Within ML-r2SCANh, monoclinic Sr$_{7}$Mo$_{4}$O$_{19}$ [C2/m, no. 12] (remark: without LO-TO splitting) is found to have a highest phonon wavenumber at q = 0 (without LO–TO splitting) of 889 cm^-1.

KNaHfTe3 [C2/m] was studied in ML-r2SCAN+rVV10, where its ΔE$_{f}$ equals -1.1 eV/atom.

Within ML-HSE06, cubic Na$_{3}$VS$_{4}$ [P-43m, no. 215] is found to have a predicted energy band gap of 2.9 eV.

the interface of In$_{0.4375}$Al$_{0.0625}$Ga$_{0.5}$P with Ge$_{0.5}$Si$_{0.5}$ grown on GaAs(110) was studied in ML-HSE06 + spin-orbit coupling (remark: this method failed a lab check), where its valence band offset E$_{v}$(In$_{0.4375}$Al$_{0.0625}$Ga$_{0.5}$P) − E$_{v}$(Si$_{0.5}$Ge$_{0.5}$) equals -0.7 eV.